formula & symmetry & functional & VLT (10 nm film) [%] \\
\hline
MgAs & F-43m & ML-r²SCAN & 86.5 \\
Y$_8$Hf$_4$MnAlAg & I-4m2 & ML-r²SCAN & 27.2 \\
Cu$_4$Bi$_2$O & P1 & ML-r2SCAN+rVV10 & 24.2 \\
Pd$_6$Au$_2$CAs & R-3 & ML-r²SCAN & 24.1 \\
Y$_8$Si$_3$Se$_4$Te & R-3m & ML-r²SCAN & 45.2 \\
Zr3Cu2Ag4 & P2/m & ML-r²SCAN & 22.7 \\
Pt8Ga2Ge & C2/m & ML-r²SCAN & 21.8 \\
YZrSbN$_3$ & P2$_1$/m & ML-r²SCAN & 60.9 \\
Ca$_3$Pt$_4$Al$_7$ & C2/m & ML-r²SCAN & 27.8 \\
Ca$_8$Rh$_2$Ge & C2/m & ML-r²SCAN & 35.5 \\
Pt$_5$Sb$_2$ & Ibam & ML-r²SCAN & 21.7 \\
ZrCu$_4$ & I4/mmm & ML-r²SCAN & 31.3 \\